Machine-learning estimates, not calculations

Pm-3m ZrRh3(100) on Pnma Ca2Sn(001) by estimated r2SCAN+rVV10 (remark: this method failed a lab check: work of separation) -> work of separation 2.65 J/m²
RuB2(100) on top of Ag3Sn(001) by estimated r2SCAN+rVV10 -> work of separation 2.37 J/m²
F-43m ThNiSn(110) on P-3m1 SnSe2(0001) by estimated r2SCAN+rVV10 -> work of separation 2.14 J/m²
TiAl(110) on top of BaPd(010) by estimated r2SCAN+rVV10 -> work of separation 1.03 J/m²
Sb(0001) on top of cubic HfO2(110) by estimated r2SCAN+rVV10 (remark: this method failed a lab check: work of separation) -> work of separation 0.48 J/m²
AuSn(10-10) on top of Rb3AuO(100) by estimated r2SCAN+rVV10 (remark: this method failed a lab check: work of separation) -> work of separation 0.84 J/m²
Nb4AlC3(0001) on top of TaRu(110) by estimated r2SCAN+rVV10 -> work of separation 5.03 J/m²
WSi2(110) on top of HfW2(111) by estimated r2SCAN+rVV10 -> work of separation 5.22 J/m²
F-43m ZnTe(100) on F-43m SiC(100) by estimated r2SCAN+rVV10 -> work of separation 2.73 J/m²
I-4 Ni3P(101) on P2/c YTaO4(010) by estimated r2SCAN+rVV10 (remark: this method failed a lab check: work of separation) -> work of separation 0.86 J/m²
TiN(100) on top of NaInSe2(01-12) by estimated r2SCAN+rVV10 (remark: this method failed a lab check: work of separation) -> work of separation 0.54 J/m²
W2C(111) on top of ThIr5(11-21) by estimated r2SCAN+rVV10 -> work of separation 4.9 J/m²
CaZrO3(100) on top of BaSnO3(110) by estimated r2SCAN+rVV10 -> work of separation 3.07 J/m²
CaAg(010) on top of AlGaN2(100) [wurtzite (11-20)] by estimated r2SCAN+rVV10 (remark: this method failed a lab check: work of separation) -> work of separation 1.52 J/m²
Pm-3m LaCd(110) on P-3m1 Ta2C(01-11) by estimated r2SCAN+rVV10 -> work of separation 2.61 J/m²
Ag5SbS4(010) on top of KH(110) by estimated r2SCAN+rVV10 -> work of separation 0.65 J/m²